compound, symmetry, case, functional, remark, result
C14H10N2Se, C2/c, -, ML-r2SCAN+rVV10, -, bulk modulus 11.8 GPa
LaIrAuAl2, P4/nmm, -, ML-r2SCAN meta-GGA, -, bulk modulus 118 GPa
Sr2Zn2O2SeS, P3m1, Al on Zn's site, ML-HSE06 hybrid DFT, further charges may be stable, ε(+/0) − Ev 3.11 eV
Zn2GeP2S, I-4m2, (110) surface, ML-r2SCAN+rVV10, -, VBM depth below vacuum 5.65 eV